# Values estimated by a neural network for known or invented materials (not simulated directly)

With ML-r2SCAN meta-GGA, we obtain for GdNi4Au [P4/mmm] an imaginary part of the interband dielectric function at 1.5 eV of 29.8. With ML-r2SCAN meta-GGA, we obtain for Pd5AuCo [P4/mmm] an imaginary part of the interband dielectric function at 1.5 eV of 28.0. Calculations on SnCu2Ag3 [Fddd] with ML-r2SCAN meta-GGA yield an imaginary part of the interband dielectric function at 1.5 eV of 18.3. Calculations on VNiPt2 [Pmmn] with ML-r2SCAN meta-GGA yield an imaginary part of the interband dielectric function at 1.5 eV of 52.1. Calculations on InAgPdCa [F-43m] with ML-r2SCAN meta-GGA yield an imaginary part of the interband dielectric function at 1.5 eV of 8.6. Calculations on ZrY2Al [R-3m] with ML-r2SCAN meta-GGA yield an imaginary part of the interband dielectric function at 1.5 eV of 25.1. With ML-r2SCAN meta-GGA, we obtain for Ga6Pd3La2 [P-62m] an imaginary part of the interband dielectric function at 1.5 eV of 24.7. Calculations on BaAg11Zn [C2/m] with ML-r2SCAN meta-GGA yield an imaginary part of the interband dielectric function at 1.5 eV of 18.0.